Estimates, from a fitted model

# ML-estimated modulus of elasticity [GPa]; ML-estimated melting temperature [kelvins]; ML-estimated bulk modulus B [GPa]; ML-estimated Debye temperature θ_D [kelvin]
Mo2Rb9As7 | 19.2 999 17.1 140
Tl3Er2 | 56 1304 62 150
Nb4Nd9LaO25 | 169 2247 127 420
InCu2Sn (Fm-3m) | 82 792 83 220
Na17Rb2Cl3O8 | 47.4 1075 33.9 350
Yb1.83Sc0.17Si2O7 | 189 2169 151 500
Ti0.4W0.6C | 515 3071 347 640
Y0.97Ca0.03CrO3 | 260 2662 201 600
Zn126Ru13 | 128 1017 99 310
NbTm3O7 | 203 2342 143 440
Hf0.03Ti0.97 | 119 1821 105 390
Mn2GaP2 | 126 1319 83 390
AgMn2B2 | 218 1576 147 480
Sr21NH35O2 | 65 1187 41.2 360
Ni0.18Rh0.82 | 323 1839 249 460